According to ML-r2SCAN, CoMo₅ in Cmmm, orthorhombic has a P(E_F) of 6 %. According to ML-r2SCAN, AlF₄₀Rh₇Zn₈ in C2/c, monoclinic has a modulus of elasticity of 83 GPa. According to ML-r2SCAN, Sc6Co5Ga in Cmmm has a width of the hyperbolic region of 0.000 eV. At the ML-r²SCAN+rVV10 shifted to the HSE06 gap level, Ag₂S₃SeSiZn in Cm, monoclinic shows an estimated absorption edge offset above E_g of 0.325 eV.